{"formula": "HfRh on top of gallium nitride (10-10)", "xc": "ML-r²SCAN with HSE06 band edges", "remark": "this method failed a lab check", "barrier height Φ_Bn [eV]": 0.65}
{"formula": "Sc₃CoC₄ on top of c-BN(110)", "xc": "ML-r²SCAN with HSE06 band edges", "remark": "this method failed a lab check", "barrier height Φ_Bn [eV]": 2.82}
{"formula": "platinum ditelluride on top of SiGe(001)", "xc": "ML-r²SCAN with HSE06 band edges", "remark": "this method failed a lab check", "barrier height Φ_Bn [eV]": 0.66}
{"formula": "C₄₉-TiSi₂ on top of diamond(001)", "xc": "ML-r²SCAN with HSE06 band edges", "remark": "this method failed a lab check", "barrier height Φ_Bn [eV]": 3.77}